Properties predicted by machine learning for known or invented materials (not calculations):

formula, space group, method, free-carrier plasma frequency [eV]
AgPtCuIn intermetallic, I4̄m2, ML-r²SCAN, 7.65